formula	space group	case	functional	remark	result
amorphous Ge36S29Si35	-	-	ML-HSE06 hybrid DFT	a learned potential made the glass	predicted gap without tail states 1.88 eV
Fe7O2	P-3m1, #164	(12-33) surface plane	ML-r2SCAN meta-GGA	-	work function 4.14 eV
Si18.8Zr10.6Al4.8O65.9 glass	-	-	ML-r²SCAN with HSE06's shift	a learned potential made the glass; this method failed a lab check	predicted Tauc gap 5.75 eV
Al3CuTi2O9	P-3c1, #165	-	ML-r²SCAN+U	-	hole mass 9.6 m_e